Surrogate-model predictions

Calculations on an Ag (100)/NdPt₂ (100) junction with estimated r2SCAN+rVV10 yield an ideal work of separation (W_sep) of 2.28 J/m².